Estimates for ideal, clean interfaces

ML-predicted r²SCAN+rVV10 run on SrPd₂(111) (Fd3̄m) on a Pd(100) (Fm3̄m) substrate finished: ideal work of separation = 2.59 J m⁻²
ML-predicted r²SCAN+rVV10 run on ZrTe(112̄0) (P6̄m2) on a Mg(101̄1) (P6₃/mmc) substrate finished: ideal work of separation = 1.23 J m⁻²
ML-predicted r²SCAN+rVV10 run on Au(111) bonded to Na₂O(111) (remark: this method failed a lab check: a work of adhesion's change between two substrates) finished: ideal work of separation = 0.69 J m⁻²
ML-predicted r²SCAN+rVV10 run on TlCl(110) (Pm3̄m) on a KMgH₃(110) (Pm3̄m) substrate finished: ideal work of separation = 0.7 J m⁻²
ML-predicted r²SCAN+rVV10 run on K₂PdCl₆(110) (Fm3̄m) on a CaO₂(001) (I4/mmm) substrate finished: ideal work of separation = 0.28 J m⁻²
ML-predicted r²SCAN+rVV10 run on NdPt₂(100) (Fd3̄m) on a Bi₂SiO₅(110) (Cmc2₁) substrate (remark: this method failed a lab check: work of separation) finished: ideal work of separation = 2.64 J m⁻²
ML-predicted r²SCAN+rVV10 run on Fm-3m Pd(110) on F-43m ScPtSb(110) (remark: this method failed a lab check: work of separation) finished: ideal work of separation = 3.18 J m⁻²
ML-predicted r²SCAN+rVV10 run on W(111) (Pm3̄n) on a CuI(101̄0) (P6₃mc) substrate (remark: this method failed a lab check: work of separation) finished: ideal work of separation = 2.2 J m⁻²
ML-predicted r²SCAN+rVV10 run on Li₂AgSb(110) (F4̄3m) on a ZrO₂(100) (Pca2₁) substrate finished: ideal work of separation = 0.9 J m⁻²
ML-predicted r²SCAN+rVV10 run on Nb₄O₅(201) (P4₂/nmc) on a Pd₃P₂S₈(0001) (P3̄m1) substrate (remark: this method failed a lab check: work of separation) finished: ideal work of separation = 1.58 J m⁻²
ML-predicted r²SCAN+rVV10 run on ScPd₃(100) (Pm3̄m) on a HfO₂(100) (Pca2₁) substrate (remark: this method failed a lab check: work of separation) finished: ideal work of separation = 1.79 J m⁻²
ML-predicted r²SCAN+rVV10 run on Li(110) (Im3̄m) on a VTc(110) (Pm3̄m) substrate finished: ideal work of separation = 2.25 J m⁻²
ML-predicted r²SCAN+rVV10 run on AgAuF₄(100) (I4/mcm) on a BeTe(100) (F4̄3m) substrate finished: ideal work of separation = 2 J m⁻²
ML-predicted r²SCAN+rVV10 run on Ru(0001) bonded to MoC(101̄1) (remark: this method has passed no lab check, and failed one on pairs that react) finished: ideal work of separation = 4.66 J m⁻²
ML-predicted r²SCAN+rVV10 run on ZnO(101̄0) (P6₃mc) on a K₂HgO₂(001) (I4/mmm) substrate finished: ideal work of separation = 0.45 J m⁻²
ML-predicted r²SCAN+rVV10 run on K₂PdCl₄(001) (P4/mmm) on a CdUO₄(010) (Cmmm) substrate finished: ideal work of separation = 0.18 J m⁻²
ML-predicted r²SCAN+rVV10 run on SrRuO₃(010) (Pnma) on a VRh₃(110) (Pm3̄m) substrate finished: ideal work of separation = 4 J m⁻²
ML-predicted r²SCAN+rVV10 run on Ga(010) bonded to ZrSiO₄(101) (remark: this method failed a lab check: a work of adhesion's change between two substrates) finished: ideal work of separation = 1.15 J m⁻²
ML-predicted r²SCAN+rVV10 run on LaCu₂(101̄1) (P6/mmm) on a BaAu₂O₄(100) (I4₁/a) substrate (remark: this method failed a lab check: work of separation) finished: ideal work of separation = 4.05 J m⁻²
ML-predicted r²SCAN+rVV10 run on K(110) on HfO2(−111) (baddeleyite structure) (remark: this method failed a lab check: a work of adhesion's change between two substrates) finished: ideal work of separation = 0.64 J m⁻²
ML-predicted r²SCAN+rVV10 run on Bi(0001) bonded to NaTaO₃(001) (remark: this method failed a lab check: a work of adhesion's change between two substrates) finished: ideal work of separation = 0.33 J m⁻²
ML-predicted r²SCAN+rVV10 run on Cu(111) (Fm3̄m) on a Pd₂Si(101̄0) (P6̄2m) substrate finished: ideal work of separation = 3.09 J m⁻²
ML-predicted r²SCAN+rVV10 run on Sn(100) on B-ended Mo2B(001) (CuAl2 structure) (remark: this method has passed no lab check, and failed one on pairs that react) finished: ideal work of separation = 1.87 J m⁻²
ML-predicted r²SCAN+rVV10 run on Bi(0001) (R3̄m) on a Rh(100) (Fm3̄m) substrate finished: ideal work of separation = 2.42 J m⁻²